Machine-learning estimates, not calculations

surrogate HSE06 predicts that a pair made of yttrium replacing gallium and a nitrogen monovacancy (Y_Ga–V_N) in GaN has a complex binding energy for neutral pair from neutral constituents (energy cost of separating the pair) of 0.85 eV.

estimated HSE06 predicts that Si on Al's site next to Zn on Al's site in wurtzite AlN (P63mc) has a complex binding energy for neutral pair from neutral constituents (energy cost of separating the pair) of 5.34 eV.

ML-HSE06 gives a pair made of calcium replacing zirconium and an interstitial nickel atom (Ca_Zr–Ni_i) in monoclinic ZrO2 a complex binding energy for Ca_Zr^{2-} + Ni_i^{+} ⇌ (Ca_Zr–Ni_i)^{-} (energy cost of separating the pair) of 0.84 eV.

surrogate HSE06 predicts that interstitial Cu next to interstitial H in bixbyite In2O3 (Ia-3) has a complex binding energy for neutral pair from neutral constituents (energy cost of separating the pair) of -0.11 eV.

ML-estimated HSE06 gives a pair made of zinc replacing gallium and an interstitial potassium atom (Zn_Ga–K_i) in beta-Ga2O3 a complex binding energy for Zn_Ga^{+} + K_i^{+} ⇌ (Zn_Ga–K_i)^{2+} (energy cost of separating the pair) of 0.03 eV.

estimated HSE06 predicts that B on In's site next to a vacancy of P in zinc-blende InP (F-43m) has a complex binding energy for B_In^{0} + V_P^{+} ⇌ (B_In–V_P)^{+} (energy cost of separating the pair) of 0.3 eV.

ML-predicted HSE06 predicts that a pair made of aluminum replacing zinc and barium replacing zinc (Al_Zn–Ba_Zn) in ZnSe has a complex binding energy for Al_Zn^{+} + Ba_Zn^{0} ⇌ (Al_Zn–Ba_Zn)^{+} (energy cost of separating the pair) of 0.15 eV.

ML-HSE06 predicts that a pair made of chlorine replacing oxygen and zirconium replacing zinc (Cl_O–Zr_Zn) in ZnO has a complex binding energy for Cl_O^{+} + Zr_Zn^{2+} ⇌ (Cl_O–Zr_Zn)^{3+} (energy cost of separating the pair) of -1.27 eV.

ML-predicted HSE06 gives a pair made of lithium replacing hafnium and scandium replacing hafnium (Li_Hf–Sc_Hf) in monoclinic HfO2 (P2_1/c) a complex binding energy for Li_Hf^{+} + Sc_Hf^{-} ⇌ (Li_Hf–Sc_Hf)^{0} (energy cost of separating the pair) of 0.74 eV.

estimated HSE06 predicts that a pair made of indium replacing hafnium and tungsten replacing hafnium (In_Hf–W_Hf) in ordered Hf0.5Zr0.5O2 (Pc) (ordered alloy phase) has a complex binding energy for In_Hf^{-} + W_Hf^{+} ⇌ (In_Hf–W_Hf)^{0} (energy cost of separating the pair) of 0.27 eV.

surrogate HSE06 gives a pair made of beryllium replacing tungsten and an interstitial oxygen atom (Be_W–O_i) in tungstenite (WS2) (P6_3/mmc) a complex binding energy for Be_W^{2-} + O_i^{0} ⇌ (Be_W–O_i)^{2-} (energy cost of separating the pair) of 0.67 eV.

estimated HSE06 predicts that a pair made of substitutional platinum and substitutional selenium (Pt_Ge–Se_Ge) in Ge has a complex binding energy for neutral pair from neutral constituents (energy cost of separating the pair) of 2 eV.

surrogate HSE06 predicts that Be on Al's site next to C on Al's site in theta-Al2O3 (C2/m) has a complex binding energy for Be_Al^{-} + C_Al^{-} ⇌ (Be_Al–C_Al)^{2-} (energy cost of separating the pair) of -0.09 eV.

ML-predicted HSE06 gives a pair made of an interstitial sodium atom and an interstitial sodium atom (Na_i–Na_i) in Si a complex binding energy for neutral pair from neutral constituents (energy cost of separating the pair) of -0.03 eV.

estimated HSE06 gives Sb on Si's site next to interstitial Na in β-Si3N4 (P63/m) a complex binding energy for neutral pair from neutral constituents (energy cost of separating the pair) of 3.46 eV.

ML-estimated HSE06 predicts that P on Zr's site next to W on Si's site in ZrSiO4 (I41/amd) has a complex binding energy for P_Zr^{-} + W_Si^{0} ⇌ (P_Zr–W_Si)^{-} (energy cost of separating the pair) of 1.3 eV.

ML-predicted HSE06 predicts that a pair made of gallium replacing lanthanum and a lanthanum monovacancy (Ga_La–V_La) in hexagonal La2O3 (P-3m1) has a complex binding energy for Fermi energy at the conduction band edge (energy cost of separating the pair) of -0.39 eV.

estimated HSE06 predicts that a pair made of germanium replacing carbon and an interstitial vanadium atom in 4H-SiC (P6_3mc) has a complex binding energy for Ge_C^{0} + vanadium_i^{+} ⇌ (Ge_C–vanadium_i)^{+} (energy cost of separating the pair) of 0.46 eV.

ML-predicted HSE06 gives a pair made of sodium replacing calcium and selenium replacing fluorine (Na_Ca–Se_F) in fluorite CaF2 a complex binding energy for Na_Ca^{-} + Se_F^{2+} ⇌ (Na_Ca–Se_F)^{+} (energy cost of separating the pair) of 1.74 eV.

ML-estimated HSE06 gives a pair made of phosphorus replacing tin and an oxygen self-interstitial (P_Sn–O_i) in cassiterite (SnO2) a complex binding energy for P_Sn^{+} + O_i^{0} ⇌ (P_Sn–O_i)^{+} (energy cost of separating the pair) of 0.76 eV.

estimated HSE06 predicts that a pair made of an interstitial beryllium atom and an interstitial chromium atom (Be_i–Cr_i) in c-BN has a complex binding energy for Fermi energy at the valence band edge (energy cost of separating the pair) of -3.07 eV.

estimated HSE06 gives a pair made of beryllium replacing zinc and molybdenum replacing zinc (Be_Zn–Mo_Zn) in cubic ZnS a complex binding energy for neutral pair from neutral constituents (energy cost of separating the pair) of 0.15 eV.

ML-estimated HSE06 gives a pair made of carbon replacing oxygen and an interstitial potassium atom (C_O–K_i) in rutile GeO2 a complex binding energy for Fermi energy at mid-gap (energy cost of separating the pair) of 0.39 eV.

estimated HSE06 predicts that a pair made of molybdenum replacing copper and a copper monovacancy (Mo_Cu–V_Cu) in cuprite (Cu2O) has a complex binding energy for Fermi energy at the valence band edge (energy cost of separating the pair) of 0.42 eV.

estimated HSE06 predicts that a pair made of copper replacing tungsten and an interstitial vanadium atom in 2H-WSe2 has a complex binding energy for Fermi energy at the valence band edge (energy cost of separating the pair) of 1.05 eV.

surrogate HSE06 predicts that a pair made of iodine replacing oxygen and an oxygen self-interstitial (I_O–O_i) in alpha-quartz SiO2 has a complex binding energy for Fermi energy at mid-gap (energy cost of separating the pair) of 2.77 eV.

ML-estimated HSE06 gives a pair made of substitutional bismuth and an interstitial hydrogen atom (Bi_C–H_i) in C (Fd-3m) a complex binding energy for Bi_C^{+} + H_i^{0} ⇌ (Bi_C–H_i)^{+} (energy cost of separating the pair) of 0.17 eV.

ML-HSE06 predicts that a pair made of boron replacing gallium and sodium replacing gallium (B_Ga–Na_Ga) in InGaZnO4 (P2/m) (ordered alloy phase) has a complex binding energy for B_Ga^{0} + Na_Ga^{2-} ⇌ (B_Ga–Na_Ga)^{2-} (energy cost of separating the pair) of 0.4 eV.